Formula & Space group & Theory & Interband ε$_2$ averaged over 800–2500 nm \\
\hline
Ag$_3$As & Cmc2$_1$, #36 & ML-DFT (r2SCAN) & 28.3 \\
Hf$_2$TaTi$_6$V$_2$Bi$_3$ & P$\bar{6}$, #174 & ML-DFT (r2SCAN) & 36.4 \\
TiHSb & I4/mmm, #139 & ML-DFT (r2SCAN) & 26.1 \\
Ti$_{24}$C$_7$N & Cm, #8 & ML-DFT (r2SCAN) & 37.3 \\
CaPtGe$_2$Si & P2$_1$/m, #11 & ML-DFT (r2SCAN) & 34.6 \\
BiTiS & P6$_3$/mmc, #194 & ML-DFT (r2SCAN) & 26.7 \\
Na$_8$Li$_3$CuAu$_{12}$ & C2/m, #12 & ML-DFT (r2SCAN) & 30.9 \\
Mg$_3$Zn$_4$Ge & R$\bar{3}$m, #166 & ML-DFT (r2SCAN) & 65.2 \\